Neural-network predictions for real and hypothetical materials (not first-principles results).

P63/mmc Pt2B(0001) on Pnma BaCu2Se2(001) was studied in ML-r2SCAN+rVV10 with HSE06 band edges (remark: this method failed a lab check), where its n-type Schottky barrier equals 1.28 eV.

Within ML-r2SCAN+rVV10 with HSE06 band edges, Fm-3m ZrN(100) on P-3m1 MgBe2N2(0001) (remark: this method failed a lab check) is found to have an n-type Schottky barrier of 2.40 eV.

Within ML-r2SCAN+rVV10 with HSE06 band edges, a TiN(100) (Fm-3m)/KN₃(112) (I4/mcm) Schottky contact (remark: this method failed a lab check) is found to have an n-type Schottky barrier of 1.32 eV.

Within ML-r2SCAN+rVV10 with HSE06 band edges, a MgPd(100) (Pm-3m)/BaMg₂As₂(0001) (P-3m1) Schottky contact (remark: this method failed a lab check) is found to have an n-type Schottky barrier of 0.58 eV.

Within ML-r2SCAN+rVV10 with HSE06 band edges, an Ag(111) (Fm-3m)/AgAlTe₂(110) (I-42d) Schottky contact (remark: this method failed a lab check) is found to have an n-type Schottky barrier of 1.06 eV.

a TiRu(100) (Pm-3m)/SrMg₂As₂(0001) (P-3m1) Schottky contact was studied in ML-r2SCAN+rVV10 with HSE06 band edges (remark: this method failed a lab check), where its n-type Schottky barrier equals 0.47 eV.

Cmcm ZrGe2(001) on Pnma LaScO3(100) was studied in ML-r2SCAN+rVV10 with HSE06 band edges (remark: this method failed a lab check), where its n-type Schottky barrier equals 2.18 eV.

Within ML-r2SCAN+rVV10 with HSE06 band edges, a Mo₃Si(111) (Pm-3n)/Sr₂NI(0001) (R-3m) Schottky contact (remark: this method failed a lab check) is found to have an n-type Schottky barrier of 0.74 eV.

Within ML-r2SCAN+rVV10 with HSE06 band edges, a NdPt₂(110) (Fd-3m)/K₂Se(111) (Fm-3m) Schottky contact (remark: this method failed a lab check; 4f levels left out) is found to have an n-type Schottky barrier of 0.17 eV.

Pnma Ni2Ge(100) on F-43m BN(100) was studied in ML-r2SCAN+rVV10 with HSE06 band edges (remark: this method failed a lab check), where its n-type Schottky barrier equals 3.94 eV.

Within ML-r2SCAN+rVV10 with HSE06 band edges, a TmTl(100) (Pm-3m)/HfO₂(001) (P4₂/nmc) Schottky contact (remark: this method failed a lab check; 4f levels left out) is found to have an n-type Schottky barrier of 1.15 eV.

Within ML-r2SCAN+rVV10 with HSE06 band edges, a Co₂FeSi(110) (Fm-3m)/BaGeF₆(11-20) (R-3m) Schottky contact (remark: this method failed a lab check) is found to have an n-type Schottky barrier of 2.22 eV.